Rough figures, taken from calculations and perturbed at random

Q: What does approximate HSE06 give for a barium atom occupying a zirconium site in monoclinic ZrO2 [P21/c] (remark: the host may rearrange around Ba_Zr(+2); the host may rearrange around Ba_Zr(+1); a lower state of Ba_Zr(+1) may be missing; a lower state of Ba_Zr(+2) may be missing)?
A: The transition level above valence band (+2/+1) is -0.01 eV.

Q: What does approximate HSE06 give for the Mg_Hf-Cu_i pair in m-HfO2?
A: The pair binding energy at total charge -3 is 0.38 eV.

Q: What does approximate HSE06 give for a zinc atom occupying an aluminum site beside a Zn_Al substitution in w-AlN?
A: The binding energy (positive if they attract) (Zn_Al(0) + Zn_Al(0) → Zn_Al–Zn_Al(0)) is 0.08 eV.

Q: What does approximate HSE06 give for Sn substituting for Ga and Al occupying one Ga site on neighbouring sites in wurtzite GaN?
A: The energy released by the reaction Al_Ga(0) + Sn_Ga(+1) → Al_Ga–Sn_Ga(+1) is 0.25 eV.

Task: estimate the approximate HSE06 result for an empty C lattice site and B on the C sublattice on neighbouring sites in 4H-SiC.
Answer: ε(0/-1) − E_V 1.99 eV